compound & functional & remark & Schottky barrier height for electrons [eV] \\
\hline
TiSb/O-terminated diamond(001) & ML-r2SCAN with HSE06 band edges & this method failed a lab check & 2.71 \\
Ta$_{2}$Ni/α-Ga$_{2}$O$_{3}$(11$\bar{2}$0) & ML-r2SCAN with HSE06 band edges & this method failed a lab check & 0.24 \\
NbPtSi/AlGaN$_{2}$(10$\bar{1}$0) & ML-r2SCAN with HSE06 band edges & this method failed a lab check & 1.78 \\
Mo$_{3}$Si/Ge(001) & ML-r2SCAN with HSE06 band edges & this method failed a lab check & 0.58 \\